Machine-learning estimates

ML-r2SCAN run on ThAgGe₂ in #194, (202̄1) facet finished: specific surface energy = 0.97 J m-2
ML-r2SCAN run on BeAg₂GeSe₄ in #7, (1 1 0) facet finished: specific surface energy = 0.28 J m-2
ML-r2SCAN run on CuTlS in #12, (3 1 0) facet finished: specific surface energy = 0.17 J m-2
ML-r2SCAN run on Sn₃Li₄Se₈ in #166, (0001) facet finished: specific surface energy = 0.21 J m-2
ML-r2SCAN+rVV10 run on Cu₂In₂GeTe₃ in #11, (1 0 1̄) facet finished: specific surface energy = 0.42 J m-2
ML-r2SCAN run on In₄La in #139, (1 1 0) facet finished: specific surface energy = 0.49 J m-2
ML-PBEsol run on Ga₃Ni₂Fe in #62, (1 0 1) facet finished: specific surface energy = 1.72 J m-2
ML-r2SCAN+rVV10 run on CaPdIn in Pnma, (100) surface finished: specific surface energy = 1.10 J m-2
ML-PBEsol run on Pd₄LaSrPSi₃ in #11, (1 0 2̄) facet finished: specific surface energy = 1.18 J m-2
ML-r2SCAN run on BiCu3MgSc2Se7 in Cc, (010) surface finished: specific surface energy = 0.41 J m-2
ML-r2SCAN run on Ca4OF6 in P-42m, (001) surface finished: specific surface energy = 0.66 J m-2
ML-r2SCAN+rVV10 run on AuNi₃S₄ in #166, (112̄0) facet finished: specific surface energy = 0.85 J m-2
ML-r2SCAN+rVV10 run on VCrLi₂S₄ in #12, (1 1 2̄) facet finished: specific surface energy = 0.70 J m-2
ML-r2SCAN+rVV10 run on RbYTeSe in R3m, (11-20) surface finished: specific surface energy = 0.58 J m-2
ML-r2SCAN run on CdGd₂ in #139, (3 0 1) facet finished: specific surface energy = 0.96 J m-2
ML-r2SCAN run on CdRaO₂ in #62, (1 0 2) facet finished: specific surface energy = 0.77 J m-2